ML estimates.

When a film of Sc$_3$CoC$_4$ on H-terminated diamond(001) is calculated with ML-r²SCAN with HSE06 band edges (remark: this method failed a lab check), the electron Schottky barrier is 4.6 eV.
We ran ML-r²SCAN with HSE06 band edges on MgPd on H-terminated diamond(001) (remark: this method failed a lab check) and found that its electron Schottky barrier is 4.6 eV.